All results below come from a machine-learned surrogate that estimates what the named method would give; none is a calculation or measurement. Some random noise has been added.

With ML-predicted HSE06, the pair binding energy for the Ru interstitial and the Ta_i defect on neighbouring sites in TiO2 (P42/mnm) (remark: all defects neutral) is -1.4 eV.
If you need the pairwise binding energy for an extra Pt atom between lattice sites directly beside one Cr atom in place of a host Hf atom in Hf0.5Zr0.5O2 in hafnia's polar orthorhombic form, with Hf and Zr in alternate (001) planes (remark: all defects neutral), ML-predicted HSE06 gives 5.2 eV.
The defect-pair binding energy (all species neutral, positive for attraction) obtained with ML-predicted HSE06 for F on the O sublattice immediately neighbouring the Br-on-O substitution in cuprite Cu2O is 1.32 eV.
Modelling a single Ag atom replacing Zn in the first coordination shell of an interstitial Pd atom in ZnSe (F-43m) with ML-predicted HSE06, one finds that the binding energy (cost of moving the two defects far apart, all species neutral) is 2.07 eV.
Checked the ML-predicted HSE06 defect binding energy (pair and separate parts all uncharged, positive means bound) for the 1NN complex of Ag occupying one Be site with As occupying one O site in BeO and got about 1.8 eV.
Here the binding energy (separated minus paired, all defects neutral) for zinc-blende InP with the B_In substitutional defect sitting right next to Sb substituting for P is given by ML-predicted HSE06 as 0.66 eV.
When the nearest-neighbour configuration of a single Na interstitial and Sb at a site normally held by Ge in GeO2 (P3121) is treated with ML-predicted HSE06, the neutral-pair binding energy (positive when the pair is more stable than its separate neutral parts) is 0.9 eV.
When a defect pair in Sc2O3 with Cu substituting for Sc next to a single Ru interstitial (remark: all defects neutral) is treated with ML-predicted HSE06, the defect-pair binding energy is 5.1 eV.
For the nearest-neighbour configuration of the P_O substitutional defect and an interstitial Na atom in rock-salt MgO, the ML-predicted HSE06 neutral-state binding energy is about 5.43 eV.
For a system consisting of the Zn vacancy next to the Bi_S substitutional defect in zinc-blende ZnS, the ML-predicted HSE06 binding energy (energy released when two neutral defects form a neutral pair) is 2.1 eV.
In the ML-predicted HSE06 description of Re at a site normally held by Al and a single O vacancy on neighbouring sites in Al2O3 (R-3c) (remark: all defects neutral), the binding energy is about 2.1 eV.
The pair binding energy that ML-predicted HSE06 assigns to a single O vacancy and one vanadium atom in place of a host Si atom in adjacent positions in the hafnon, HfSiO4 lattice (remark: all defects neutral) is about 0.58 eV.
For a system consisting of the Ga vacancy directly beside Ag occupying one In site in In0.5Ga0.5As, with In and Ga in alternate (001) planes (the real alloy is mostly random), the ML-predicted HSE06 defect-pair binding energy (all species neutral, positive for attraction) is -0.04 eV.
ML-predicted HSE06 puts the pairwise binding energy for an extra B atom between lattice sites and substitutional Te on the O site side by side in TiO2 (P42/mnm) (remark: all defects neutral) at -1.3 eV.
Using ML-predicted HSE06, we find that the neutral binding energy (referenced to the two isolated neutral defects, positive if pairing is favoured) for TiO2 (P42/mnm) with a single Sb atom replacing Ti sitting right next to Bi at a site normally held by O is 2.9 eV.
ML-predicted HSE06 predicts the pairing energy (isolated neutral defects minus neutral pair, positive if bound) for a defect pair in SiC (F-43m) with the Zn_i defect next to a single C vacancy to be 4.0 eV.
The binding energy (neutral pair relative to its separate neutral parts, positive if bound) for Nb at an interstitial site immediately neighbouring a single Te atom replacing P in InP, according to ML-predicted HSE06, is 0.0 eV.
